# Surrogate-model predictions for known or invented materials (not first-principles results)

Calculations on the In$_x$Ga$_{1-x}$As (x = 0.6875)/In$_{0.1875}$Al$_{0.8125}$As$_{0.9375}$Sb$_{0.0625}$ heterojunction on In$_{0.375}$Al$_{0.625}$As(001) with ML-HSE06 + SOC (remark: this method failed a lab check) yield an electron barrier from the first layer into the second of 0.91 eV.
Calculations on the Si$_{1-x}$Ge$_x$ (x = 0.625)/Si$_{1-x}$Ge$_x$ (x = 0.53125) heterojunction on Si(001) with ML-HSE06 + SOC (remark: this method failed a lab check) yield an electron barrier from the first layer into the second of -0.04 eV.
Calculations on the K$_x$Ag$_{1-x}$TaO$_3$ (x = 0.5)/LaScO$_3$ heterojunction on NdGaO$_3$(001) with an ML model of a dielectric-dependent hybrid + SOC (remark: this method failed a lab check) yield an electron barrier from the first layer into the second of 2.54 eV.
With ML-r²SCAN+rVV10, we obtain for a-W$_{0.82}$Te$_{0.15}$Ge$_{0.03}$O$_{2.82}$ (remark: a learned potential made the glass) a formation energy of -2.09 eV/atom.